Rough figures, taken from calculations and perturbed at random

At the approximate HSE06 hybrid DFT level, a P substitutional on C paired with a vanadium substitutional on Si in 4H-SiC shows a binding energy of the complex for (P(C)–vanadium(Si))^{1+} formed from P(C)^{1+} + vanadium(Si)^{0} (> 0 is attractive) of 0.84 eV.